README: all listed values are machine-learned estimates of what the stated method would give and should not be cited as calculations or measurements. Some random noise has been added.

With surrogate r2SCAN, the segregation energy (final minus initial energy as the dopant leaves the semiconductor interior for the best interface site) for substitutional carbon at the Si(001) face beneath a layer of Os (remark: an idealized interface) is -1.08 eV.
Based on surrogate r2SCAN, the interfacial segregation energy for tellurium on a host lattice site at the boundary between Si(001) and a film of CuSe$_{2}$ (relaxed from COD 4105298) (remark: an idealized interface) is estimated at -1.3 eV.
In the case of an Y substitutional on Ga next to a Ge substitutional on Ga in zinc-blende GaAs, the binding energy of the complex (neutral pair from neutral constituents, energy released on pairing) from surrogate HSE06 is 0.6 eV.
If you need the interface segregation energy for one nitrogen atom in place of a host Ge atom placed at the Lu$_{5}$Si$_{3}$-on-Ge(001) interface (remark: an idealized interface), surrogate r2SCAN gives -3.9 eV.
The entry for the Mo$_{3}$Si/Ge(001) interface with a single indium atom replacing Ge (remark: an idealized interface) records the surrogate r2SCAN interfacial segregation energy (energy at the preferred interface site, taking the semiconductor interior as zero) as -1.1 eV.
We consider an interface between Mg and Si(110) containing an extra gold atom between lattice sites (remark: an idealized interface), for which the surrogate r2SCAN bulk-to-interface segregation energy is -3.8 eV.
